Compound	Space group	Method	ε′(633 nm)
Lu2AgP4Pt4	P-4m2	ML-r²SCAN	5.6
SrNiFe2	R-3m	ML-r²SCAN	-0.6
orthorhombic LaFeSb2	Pmma	ML-r²SCAN	3.5
monoclinic Ba2Si2GeRh	P21/m	ML-r²SCAN	2.5
monoclinic Ca4Cu2Nb3	C2/m	ML-r²SCAN	-4.6
monoclinic Y8RhAu2	C2/m	ML-r²SCAN	-2.7
TaRh3Zn8	P3m1	ML-r²SCAN	-0.5
orthorhombic Ca3Pd4In2	Pnnm	ML-r²SCAN	-7.2
YCu4MgIn2	R-3m	ML-r²SCAN	-8.4
Zr2Pt9Al	P4/mmm	ML-r²SCAN	17.1
rhombohedral PdAl2	R3m	ML-r²SCAN	-10.9
Zr2PdRuCu2Al2	P-4m2	ML-r²SCAN	4.0
orthorhombic LaRhCl	Imma	ML-r²SCAN	8.3
Hf4GaC3	P63/mmc	ML-r²SCAN	3.8
Cd3Ni2As4	C2/m	ML-r²SCAN	2.0
orthorhombic Cu3Sn	Imm2	ML-r²SCAN	-12.8
tetragonal Y5Ho6Sb19P	I4/mmm	ML-r²SCAN+rVV10	1.6
Zr2Mg	Pnma	ML-r²SCAN	-2.3
Sn3GaFe12	P4/mmm	ML-r²SCAN	-5.4
hexagonal CaMo6Te6	P-6	ML-r²SCAN+rVV10	18.3
tetragonal TiNiIr2	P4/mmm	ML-r²SCAN	13.9
CsZn2	Immm	ML-r²SCAN	-0.5
hexagonal NdAuSb	P63/mmc	ML-r²SCAN	9.9
rhombohedral La2SnTe	R-3m	ML-r²SCAN+rVV10	5.8
orthorhombic SrCu2ZnAl	Imm2	ML-r²SCAN	-16.4
orthorhombic Mo6Nb5W	Immm	ML-r²SCAN	-3.7
Mg4Sc5Zn	P4/mmm	ML-r²SCAN	-5.3
HfV2Al	P4/mmm	ML-r²SCAN	9.5
orthorhombic La2Pd3Y3	Pmmn	ML-r²SCAN	-4.6
tetragonal LaRhPdAl2	P4/nmm	ML-r²SCAN	-4.5
orthorhombic SrMg2Zn7Ag6	Fmm2	ML-r²SCAN	-20.4
cubic AuZn	Pm-3m	ML-r²SCAN	-13.5